Approximate values from a learned model for possibly hypothetical materials:

crystal & symmetry & functional & valence-band spin-splitting coefficient α [eV Å] \\
\hline
ZnHg(SO4)2 & C2/m, No. 12 & ML-r2SCAN with spin–orbit coupling & 0.0000 \\
La9Sc5S21 & R3, No. 146 & ML-r2SCAN with spin–orbit coupling & 0.0748 \\
Cs3La2ScS6 & C2/m & ML-r2SCAN with spin–orbit coupling & 0.0000 \\
C12H8Tl2P4 & C2/c & ML-r2SCAN with spin–orbit coupling & 0.0000 \\
NaB3N2H12 & Pmm2, No. 25 & ML-r2SCAN with spin–orbit coupling & 0.0463 \\
Ca2LaAsO6 & P21/c, No. 14 & ML-r2SCAN with spin–orbit coupling & 0.0000 \\
AgPO3 & R-3, No. 148 & ML-r2SCAN with spin–orbit coupling & 0.0000 \\
C14H10Br2HgP4O2 & C2/c, No. 15 & ML-r2SCAN with spin–orbit coupling & 0.0000 \\
CsAgZrSeS2 & C2/m, No. 12 & ML-r2SCAN with spin–orbit coupling & 0.0000 \\
C10H10F4As4Ca & C2/c & ML-r2SCAN with spin–orbit coupling & 0.0000 \\
RbSnGeSiP3 & P-421m, No. 113 & ML-r2SCAN with spin–orbit coupling & 0.1072 \\
BeMoO4 & Pm-3n & ML-r2SCAN with spin–orbit coupling & 0.0000 \\